Approximate values from a learned model for materials that may not exist

[ML-r²SCAN+rVV10] As2 Cr2 Cs3 H10(0 1 0) surface (space group C2/m): ionization energy = 3.55 eV
[ML-r2SCAN] Ti3SiO8 (space group P2/m), (201) surface: ionization energy = 7.80 eV
[ML-r²SCAN+rVV10] Li6SbN (space group Cmme), (201) surface: ionization energy = 3.04 eV
[ML-r2SCAN] O6 Rb3 Sc1 Y2(1 0 0) surface (space group C2/m): ionization energy = 2.70 eV